Machine-learning estimates, not calculations

estimated r2SCAN+rVV10 predicts that cubic LaSn₃ (110) covered by orthorhombic Mo₂C (010) has a work of separation of 2.75 J/m^2.

estimated r2SCAN+rVV10 gives BiOCl (001) (matlockite type) with an Al (111) overlayer (remark: this method failed a lab check: a work of adhesion's change between two substrates) a work of separation of 0.32 J/m^2.